ML-HSE06, on the structure from r2SCAN+U gives Ba3ScMo2O9 (Cm) an ε_∞ of 5.79.

ML-hybrid DFT (HSE06) gives KSi6BH13C5N13 (P2_1) an ε_∞ of 2.73.

ML-DFT-PBEsol gives Ca2SmTaO6 (P21/c) an ε_∞ of 4.57.

ML-HSE06, on the structure from r2SCAN gives In2WO6 (P6_3/m) an ε_∞ of 4.13.

ML-hybrid DFT (HSE06) gives AlMoO3 (P21/m) an ε_∞ of 3.94.

ML-DFT (r2SCAN) predicts that Pd2Sc2O7 (Fd-3m) has an ε_∞ of 8.2.

ML-DFT (r2SCAN) predicts that C12H11IO (P-1) has an ε_∞ of 3.14.

ML-DFT (r2SCAN) gives BeScAlGeN4 (I-4) an optical dielectric constant calculated with r2SCAN of 5.30.